{"compound": "ordered Ba0.5Sr0.5Pd2In", "space_group": "P-6m2", "method": "ML-DFT (r2SCAN)", "wavelength at the reflectance minimum [nm]": 475}
{"compound": "Ag2IrFP2", "space_group": "P-6m2", "method": "ML-DFT (r2SCAN)", "wavelength at the reflectance minimum [nm]": 488}
{"compound": "Sr3Ag4Sn2", "space_group": "C2/m", "method": "ML-DFT (r2SCAN)", "wavelength at the reflectance minimum [nm]": 656}
{"compound": "RaPb", "space_group": "P4/mmm", "method": "ML-DFT (r2SCAN)", "wavelength at the reflectance minimum [nm]": 500}
{"compound": "SrCa4LaAg6", "space_group": "P4/mmm", "method": "ML-DFT (r2SCAN)", "wavelength at the reflectance minimum [nm]": 618}
{"compound": "Y2AgAu3Al4", "space_group": "P-4m2", "method": "ML-DFT (r2SCAN)", "wavelength at the reflectance minimum [nm]": 452}
{"compound": "Sc5Co4Ga", "space_group": "P4/mmm", "method": "ML-DFT (r2SCAN)", "wavelength at the reflectance minimum [nm]": 609}
{"compound": "LaCuGa2Al4", "space_group": "P4/mmm", "method": "ML-DFT (r2SCAN)", "wavelength at the reflectance minimum [nm]": 573}
{"compound": "CuRuSn", "space_group": "Cmcm", "method": "ML-DFT (r2SCAN)", "wavelength at the reflectance minimum [nm]": 455}
{"compound": "Ca2CoGe", "space_group": "R3m", "method": "ML-r²SCAN+rVV10", "wavelength at the reflectance minimum [nm]": 517}
{"compound": "Sc10Sb7", "space_group": "P-31m", "method": "ML-DFT (r2SCAN)", "wavelength at the reflectance minimum [nm]": 552}
{"compound": "RhAg2Zn5", "space_group": "I4/mmm", "method": "ML-DFT (r2SCAN)", "wavelength at the reflectance minimum [nm]": 451}
{"compound": "Mn14Be2V3Ni19Pd42", "space_group": "P4/mmm", "method": "ML-DFT (r2SCAN)", "wavelength at the reflectance minimum [nm]": 519}
{"compound": "GeVS3", "space_group": "Pnma", "method": "ML-r²SCAN+rVV10", "wavelength at the reflectance minimum [nm]": 534}
{"compound": "MgHf5In6", "space_group": "Immm", "method": "ML-DFT (r2SCAN)", "wavelength at the reflectance minimum [nm]": 534}
{"compound": "Sr3Rh2Al3", "space_group": "Cmcm", "method": "ML-DFT (r2SCAN)", "wavelength at the reflectance minimum [nm]": 541}
{"compound": "Ba4SrBi3O12", "space_group": "C2/m", "method": "ML-DFT (r2SCAN)", "wavelength at the reflectance minimum [nm]": 500}
{"compound": "Zr2Ag3AuSn4", "space_group": "P-4m2", "method": "ML-DFT (r2SCAN)", "wavelength at the reflectance minimum [nm]": 503}
{"compound": "Ca5Mg6Cu4Pd20", "space_group": "Cm", "method": "ML-DFT (r2SCAN)", "wavelength at the reflectance minimum [nm]": 502}
{"compound": "La3PdCu2In3", "space_group": "P-62m", "method": "ML-DFT (r2SCAN)", "wavelength at the reflectance minimum [nm]": 533}
{"compound": "Sc2Al3Sn", "space_group": "Pmm2", "method": "ML-DFT (r2SCAN)", "wavelength at the reflectance minimum [nm]": 440}
{"compound": "ScCuAgZn", "space_group": "P63/mcm", "method": "ML-DFT (r2SCAN)", "wavelength at the reflectance minimum [nm]": 476}
{"compound": "Y16Be9Cu10Sn3Bi2", "space_group": "R-3m", "method": "ML-DFT (r2SCAN)", "wavelength at the reflectance minimum [nm]": 502}
{"compound": "ZrZnGa4Cu3Ni15", "space_group": "P4mm", "method": "ML-DFT (r2SCAN)", "wavelength at the reflectance minimum [nm]": 440}
{"compound": "Rh2Be", "space_group": "I4/mmm", "method": "ML-DFT (r2SCAN)", "wavelength at the reflectance minimum [nm]": 446}
{"compound": "NiAuZnAl", "space_group": "I-4m2", "method": "ML-DFT (r2SCAN)", "wavelength at the reflectance minimum [nm]": 607}
{"compound": "Y8IrPt3Te4", "space_group": "Fmmm", "method": "ML-r²SCAN+rVV10", "wavelength at the reflectance minimum [nm]": 675}
{"compound": "Y4Ru2PdC", "space_group": "R3", "method": "ML-DFT (r2SCAN)", "wavelength at the reflectance minimum [nm]": 513}
{"compound": "Sr6In9Co4Sn6Ge12Pt3", "space_group": "P3m1", "method": "ML-DFT (r2SCAN)", "wavelength at the reflectance minimum [nm]": 518}
{"compound": "ZnScO", "space_group": "R-3m", "method": "ML-r²SCAN+rVV10", "wavelength at the reflectance minimum [nm]": 553}
{"compound": "Ba6PuAl12Ag3Ge11", "space_group": "P-4m2", "method": "ML-DFT (r2SCAN)", "wavelength at the reflectance minimum [nm]": 568}
{"compound": "Ni2CuAuSb", "space_group": "P4/mmm", "method": "ML-DFT (r2SCAN)", "wavelength at the reflectance minimum [nm]": 484}